Learned estimates of DFT results for known or invented materials (not simulated directly).

crystal, symmetry, system, functional, remark, result
TlCu2AsS4, Pmn21, "N on S's site, in the growth that favours it most", ML-r²SCAN with HSE06 band edges, further charges may be stable, defect formation energy with E_F halfway between the VBM and CBM 2.80 eV
AlGa2N3, #44, "nitrogen-on-gallium antisite, in the growth environment that most promotes this defect", ML-r²SCAN with HSE06 band edges, further charges may be stable, defect formation energy with E_F halfway between the VBM and CBM 8.66 eV
Ag2CdGeTe3Se, Cm, "Pm on Cd's site, in the growth that favours it most", ML-r²SCAN+rVV10 with HSE06 band edges, further charges may be stable, defect formation energy with E_F halfway between the VBM and CBM 1.66 eV
ordered Mg0.2Zn0.8Te, #119, "native zinc interstitial, in the growth environment that most promotes this defect", ML-r²SCAN+rVV10 with HSE06 band edges, further charges may be stable, defect formation energy with E_F halfway between the VBM and CBM 2.17 eV
V2ScRb3O8, #164, rubidium-on-vanadium antisite, "an ML model of the study of a defect (r²SCAN, against HSE06's band edges, with one trapped carrier's self-interaction removed)", further charges may be stable, E_f(defect) at E_F = (E_V + E_C)/2 for the most favorable chemical potentials 4.69 eV
AlBe2CuS4, #82, nickel substituting for copper, "an ML model of the study of a defect (r²SCAN, against HSE06's band edges)", further charges may be stable, E_f(defect) at E_F = (E_V + E_C)/2 for the most favorable chemical potentials 0.40 eV
AlZn2AgS4, #31, silicon substituting for aluminum, "an ML model of the study of a defect (r²SCAN, against HSE06's band edges)", further charges may be stable, E_f(defect) at E_F = (E_V + E_C)/2 for the most favorable chemical potentials 0.46 eV
Ba4DyO10B3, #8, "manganese substituting for dysprosium, in the growth environment that most promotes this defect", ML-r²SCAN with HSE06 band edges, further charges may be stable, defect formation energy with E_F halfway between the VBM and CBM 0.79 eV
Sr2Ba2GeTe2, #82, "strontium vacancy defect, in the growth environment that most promotes this defect", ML-r²SCAN with HSE06 band edges, further charges may be stable, defect formation energy with E_F halfway between the VBM and CBM 1.50 eV
Li4GeO4, #63, "gallium substituting for germanium, in the growth environment that most promotes this defect", ML-r²SCAN with HSE06 band edges, further charges may be stable, defect formation energy with E_F halfway between the VBM and CBM 0.09 eV
C10H13NO, #4, "oxygen vacancy defect, in the growth environment that most promotes this defect", ML-r²SCAN with HSE06 band edges, further charges may be stable, defect formation energy with E_F halfway between the VBM and CBM 1.33 eV
Sc2HgS4, #227, "native scandium interstitial, in the growth environment that most promotes this defect", ML-r²SCAN with HSE06 band edges, further charges may be stable, defect formation energy with E_F halfway between the VBM and CBM 0.62 eV